# Predictions of a model fitted to DFT for known or invented materials

Within ML-HSE06, tetragonal HgInF (No. 139) is found to have a predicted E_g of 0.0 eV.
Ti4Cr6PbO23 (P-43m) was studied in ML-HSE06, where its predicted E_g equals 1.9 eV.
Within ML-HSE06, Ti2Fe2Ru2GaSi (P-4m2) is found to have a predicted E_g of 0.0 eV.
Na3AlTe3 (Pnma) was studied in ML-HSE06, where its predicted E_g equals 2.7 eV.
Pd7SnBi2Ga2 (I4/mmm) was studied in ML-HSE06, where its predicted E_g equals 0.0 eV.
Within ML-HSE06, tetragonal Li2MgHgP2 (No. 122) is found to have a predicted E_g of 1.6 eV.
Within ML-HSE06, orthorhombic GeI3Br4 (No. 38) is found to have a predicted E_g of 1.5 eV.
tetragonal Y2SRh2 (No. 139) was studied in ML-HSE06, where its predicted E_g equals 0.0 eV.
tetragonal K2Zn4InAg2Cl15 (No. 123) was studied in ML-HSE06, where its predicted E_g equals 3.2 eV.
monoclinic Rb2Mg2Se3 (No. 12) was studied in ML-HSE06, where its predicted E_g equals 2.9 eV.
K2Rb4Bi12Se21 (P-4m2) was studied in ML-evGW0, where its predicted E_g equals 1.1 eV.
rhombohedral Pb2Ta2O7 (lead pyrotantalate) (No. 166) was studied in ML-DD-RSH-CAM with spin-orbit coupling, where its predicted E_g equals 3.7 eV.
hexagonal Na3Sr3Bi2P (No. 189) was studied in ML-HSE06, where its predicted E_g equals 1.2 eV.
Na2CuFeF8 (C2/m) was studied in ML-HSE06, where its predicted E_g equals 3.0 eV.
Ag2CdZn (P4/mmm) was studied in ML-HSE06, where its predicted E_g equals 0.0 eV.
monoclinic NiCrSe4 (No. 10) was studied in ML-HSE06, where its predicted E_g equals 0.0 eV.